Estimates, from a fitted model

Columns: ML-estimated highest phonon frequency [cm⁻¹]; ML-estimated bulk modulus [GPa]; ML-estimated thermal conductivity λ [W/(m K)]; ML-estimated Debye temperature [K]
TaO3 | 970 148 6.7 413
F3LaY | 420 71 2.46 323
Ba2As2O7 (barium pyroarsenate) | 920 52 2.01 299
NdFe3(AlO3)4 | 800 216 5.5 678
SbTeO4 | 800 41.4 2.61 276
Sr6Bi6Te11O10 | 420 50 6.6 186
B0.2Ta0.8Pb2 [I4/mcm] | 310 69 7.5 147
Be3C9N8 | 2400 28.5 13.3 351
TlPO3 (thallium(I) metaphosphate) [R-3] | 1100 23.1 1.65 213
Gd6Mn4Fe3O19 | 650 166 2.74 436
HoSeI | 200 23.8 1.95 156
S0.08O0.92 | 1800 7.2 1.83 200
SrMg2As2 | 270 48.6 5.8 346
CeGa10Os2 | 290 111 3.39 288
Fe2PdC2 | 870 188 12.6 402
KAsSC | 1400 14.7 1.76 178